Estimates, from a fitted model

For each compound: ML-estimated bulk modulus [GPa]; ML-estimated enthalpy of formation from the elements [eV/atom]; ML-estimated mean atomic volume [Å³]; ML-estimated total thermal conductivity [W/(m K)]; ML-estimated Debye θ [K]
Pd₂W₃N, 346, -0.17, 13.29, 18.7, 360
Cs₃In₃S₁₀, 18.1, -0.88, 29.9, 0.80, 164
tetragonal Cd₀.₃Ni₀.₇F₂ [P4₂/mnm], 102, -2.30, 11.94, 4.26, 391
Sb₀.₀₈Bi₀.₉₂I₃, 11.7, -0.37, 42.6, 0.411, 107
In1.45Zr0.4F2.55, 25.2, -2.53, 18.61, 1.24, 178
LuMn2O4 [R-3m], 150, -2.72, 11.89, 3.59, 404
La2MgFeSi6, 92, -0.54, 18.53, 4.99, 410
tetragonal Cs₀.₈₀₅₁Na₀.₀₂₄₉Fe₁.₇₂Se₂ [I4/mmm], 22.7, -0.74, 26.2, 1.21, 170
LiYTe₂Se₆, 31.7, -0.76, 26.0, 0.81, 190
Hf0.2Zr0.8C, 223, -1.08, 13.05, 30.2, 662
ErTi₂, 75, -0.04, 21.4, 11.1, 258
SrCoO2 [R-3m], 100, -2.17, 14.25, 3.34, 365
K₂CeTe₂S, 26.2, -1.54, 34.9, 1.17, 177
BaZn(CO₃)₂, 68, -2.12, 12.28, 1.95, 363
Rb₄CrF₇, 36.7, -3.08, 18.38, 1.03, 270
Mg₀.₉₈₂Fe₀.₀₁₈O₂K₂, 51, -2.03, 17.42, 2.60, 375
Nb0.87Cu0.12B1.88, 274, -0.69, 9.16, 60, 837
Ba₂Eu, 10.3, -0.07, 56.7, 2.64, 108
YbPdGe₃, 88, -0.59, 19.15, 17.9, 238
SiSnO₃, 27.4, -2.40, 14.83, 9.8, 361
CaMg₂Ga₂N₄, 128, -0.88, 12.36, 4.72, 566
Rb₂Hf₂O₅, 89, -3.18, 16.67, 2.60, 325
Zr₉Ga₃Co₃N₄, 171, -1.09, 15.34, 6.2, 404
Gd₀.₀₄La₁.₉₆Ni₂In, 60, -0.43, 22.8, 12.3, 222
Cs₃CaV₅O₁₅, 43.5, -2.55, 18.26, 1.47, 303
Ga₂Te₀.₅Se₂.₅, 36.3, -0.76, 26.7, 1.65, 223
Ti₂AlC₀.₂N₀.₈, 168, -1.12, 13.11, 25.8, 719
SeN, 12.8, 0.61, 19.50, 3.32, 172
hexagonal Y₂Zr [P6₃/mmc], 52, -0.06, 29.3, 11.9, 249
Na(FeP₃)₄, 142, -0.44, 13.88, 9.0, 669
Si₄Ni₉, 194, -0.48, 10.91, 26.5, 436
Se₀.₉₅S₀.₀₅, 14.7, 0.03, 27.6, 1.06, 150